Crystal  Space group  System  Method  Result
monoclinic GeSi2O2  P21, monoclinic  temperature: 300 K  ML-r2SCAN  median v_g (heat carriers) 3.38 km s⁻¹
InxGa1−xAs (x = 0.0625)/In0.125Al0.875As0.625Sb0.375 (substrate: GaAs(001))  -  -  ML-HSE06 with spin–orbit coupling  estimated energy gap of In0.0625Ga0.9375As 1.18 eV
monoclinic BaCa4P8  C2/m, monoclinic  temperature: 300 K  ML-r2SCAN  median τ_ph (heat carriers) 9.4 ps
cubic Ge3P4  P-43m, cubic  -  ML-r2SCAN  estimated slope of the minimum direct gap vs. ln(V/V_0) 2.13 eV
hexagonal holmium(III) oxide  -  -  ML-r2SCAN  F_vib(600 K) -78 meV per atom
rhombohedral AgVF6  R-3, rhombohedral  -  ML-r2SCAN shifted to the HSE06 gap  n(0) 2.09
tetragonal Ca2PtRu4In2  I4/mmm, tetragonal  -  ML-r2SCAN  longitudinal acoustic velocity 4.43 km s⁻¹
BaTi(AsO4)2  P-3  -  ML-r2SCAN  estimated slope of the minimum direct gap vs. ln(V/V_0) -0.65 eV
Hf9Ir4Pd8Rh3  C2  -  ML-r2SCAN  imaginary part of the interband dielectric function at 1 eV 34.0
tetragonal Mg3CaGe24  P4/mmm, tetragonal  -  ML-r2SCAN  real permittivity ε′ at 633 nm 13.5
SrBa3Ge2  Pmc21  -  ML-r2SCAN  polaron-renormalized hole effective mass 0.335 m₀
C10H16CdN6MnO2  C2/c  -  ML-r2SCAN+rVV10 shifted to the HSE06 gap  RI at 589 nm 1.64